- GeNbSe (space group P4/nmm), (100) facet: ML-vdW-DF-cx work function 4.65 eV
- PdCu4Au (space group Imm2): ML-r²SCAN resistivity at 300 K 3.22 μΩ cm
- HfZrC (hafnium zirconium carbide) (space group F-43m): ML-r²SCAN resistivity at 300 K 22.3 μΩ cm
- NaHgAlCl6 (sodium mercury aluminum chloride) (space group C2): ML-r2SCAN+rVV10 mean electron mass 0.78 electron masses